Surrogate-model predictions

[ML-predicted r²SCAN+rVV10] MoP(10-11) [P-6m2] deposited on Ti3Al(10-10) [P6_3/mmc]: interface separation energy = 4.35 J m⁻²
[ML-predicted r²SCAN+rVV10] Mg(0001) [P6_3/mmc] deposited on WC(10-11) [P-6m2]: interface separation energy = 2.62 J m⁻²